# Neural-network predictions for possibly hypothetical materials (not first-principles results)

With ML-HSE06, we obtain for SrAlGeH [P3m1, #156] a high-frequency dielectric constant of 11.0.

Calculations on the (10-2) surface of CaBi2S4 [P21/c, #14] with ML-r2SCAN yield a γ_surf of 0.34 J/m^2.

Calculations on the (110) surface of Na2CuPS4 [I-4, #82] with ML-r²SCAN+rVV10 yield a γ_surf of 0.44 J/m^2.

With ML-PBEsol, we obtain for TiTaN2 [R-3m, #166] a shear modulus μ of 183 GPa.

With ML-r2SCAN, we obtain for crystalline Hf3MoC4 on amorphous ZrO2 (remark: a learned potential made the glass; this method failed a lab check) an eWF of 4.01 eV.

Calculations on Co (0001)/single-layer SnS2 with ML-r²SCAN+rVV10 with HSE06 band edges (remark: this method failed a lab check) yield a Schottky barrier Φn of 0.40 eV.

Calculations on the (110) surface of CaYCuTeS2 [Cmcm, #63] (from the bulk band edges) with ML-r²SCAN+rVV10 yield a VBM depth below vacuum of 4.71 eV.

Calculations on Er2Fe12P7 [Pm, #6] with ML-r2SCAN yield an intraband plasma frequency of 1.20 eV.

With ML-r²SCAN+rVV10 on a learned potential's paths, we obtain for K vacancy migration in K3Cu3Sb2 [R-3m, #166] (ion charge: 2, path: the easiest) an E_mig of 0.31 eV.

With ML-r²SCAN with HSE06 band edges, we obtain for V(O) in HfOS [P213, #198] (remark: further charges may be stable) an E(+1/0) - E_VBM of 2.34 eV.

With ML-r²SCAN with HSE06 band edges, we obtain for a MgIr2/AlP (001) Schottky contact (remark: this method failed a lab check) a Schottky barrier Φn of 0.63 eV.

Calculations on ScTaO4 (010) on top of ScNiBi (100) with ML-r²SCAN+rVV10 (remark: this method failed a lab check) yield a W_sep of 1.21 J/m^2.

With ML-r²SCAN with HSE06 band edges, we obtain for F on O's site in CuBO2 [I-42d] (in the growth that favours it most) (remark: further charges may be stable) a defect formation energy E^f for a mid-gap Fermi level of 1.68 eV.

Calculations on TaCo2Ru [P4/mmm, #123] with ML-r2SCAN yield an intraband plasma frequency of 4.78 eV.

With ML-r²SCAN with hybrid band edges, we obtain for a-Sm0.6Ga0.4O1.5 in contact with GaN (remark: a learned potential made the glass; this method failed a lab check; 4f levels left out) a CBO (barrier for electrons) of 1.10 eV.

With ML-PBEsol, we obtain for Ta3RuSn2Co [Fd-3m] a shear modulus μ of 81 GPa.

With ML-r²SCAN with HSE06 band edges, we obtain for a Sc5Sn3/diamond (001) Schottky contact (remark: this method failed a lab check) a Schottky barrier Φn of 4.03 eV.

Calculations on Cd (10-10)/single-layer InSe with ML-r²SCAN+rVV10 yield an unrelaxed separation energy per unit area of 0.34 J/m^2.

Calculations on a neutral Mg vacancy in MgNi4Sb2 [I4/mcm] (Mg-rich) with ML-r2SCAN yield an E_form of 1.74 eV.

With ML-HSE06, we obtain for Sc3Zn2Si3Sn2Au5 [P1, #1] an estimated energy band gap of 0.00 eV.

Calculations on Li-terminated LiAlO2 (101) with a CuZn (110) overlayer with ML-r²SCAN+rVV10 (remark: this method failed a lab check) yield a W_sep of 0.62 J/m^2.

Calculations on a SiGe (110)/KPrS2 (0001) junction with ML-r²SCAN+rVV10 with HSE06 band edges (remark: 4f levels left out) yield a ΔEv (SiGe relative to KPrS2) of 0.21 eV.

Calculations on CsPbIBr2 [Pnma, #62] with ML-HSE06 yield an estimated energy band gap of 3.05 eV.

Calculations on Ca2Se3O8 [C2/c, #15] (at T = 300 K) with ML-r2SCAN yield a κ_lat without phonon-isotope scattering of 1.41 W/m-K.